Estimated by a model fitted to DFT

Within ML-predicted r²SCAN+rVV10, La10Si8O3(10-10) (P6/mmm)/ZrN(100) (Fm-3m) is found to have an ideal work of separation of 1.5 J m-2.
MoO2(100) (P4_2/mnm)/VIr3(100) (Pm-3m) was studied in ML-predicted r²SCAN+rVV10, where its ideal work of separation equals 3.8 J m-2.
Y(0001) on WB(112) (α-MoB structure) was studied in ML-predicted r²SCAN+rVV10 (remark: this method has passed no lab check, and failed one on pairs that react), where its ideal work of separation equals 3.7 J m-2.
Within ML-predicted r²SCAN+rVV10, Fm-3m Ir(110) on Fd-3m SrPd2(111) is found to have an ideal work of separation of 3 J m-2.
Within ML-predicted r²SCAN+rVV10, Li(111) (Im-3m)/BaTiF6(11-20) (R-3m) (remark: this method failed a lab check: work of separation) is found to have an ideal work of separation of 1.5 J m-2.
Mo2C(101) (Pbcn)/PbS(111) (Fm-3m) was studied in ML-predicted r²SCAN+rVV10 (remark: this method failed a lab check: work of separation), where its ideal work of separation equals 2.2 J m-2.
Within ML-predicted r²SCAN+rVV10, Cu(100) (Fm-3m)/BiVO4(010) (C2/c) (remark: this method failed a lab check: work of separation) is found to have an ideal work of separation of 1.2 J m-2.
ZrNi3(0001) (P6_3/mmc)/CdCN2(01-12) (R-3m) was studied in ML-predicted r²SCAN+rVV10 (remark: this method failed a lab check: work of separation), where its ideal work of separation equals 1.5 J m-2.
Ce(001) on LaScO3(001) (orthorhombic perovskite structure) was studied in ML-predicted r²SCAN+rVV10 (remark: this method failed a lab check: a work of adhesion's change between two substrates), where its ideal work of separation equals 1.7 J m-2.
ZrRh3(110) (Pm-3m)/Ba3As2O8(01-12) (R-3m) was studied in ML-predicted r²SCAN+rVV10 (remark: this method failed a lab check: work of separation), where its ideal work of separation equals 1.6 J m-2.
Within ML-predicted r²SCAN+rVV10, Zr2Ni(101) (I4/mcm)/Pd3Te2(021) (Cmcm) is found to have an ideal work of separation of 3.5 J m-2.
Within ML-predicted r²SCAN+rVV10, Ti5Si4(100) (P4_12_12)/V3B4(112) (Immm) is found to have an ideal work of separation of 4.1 J m-2.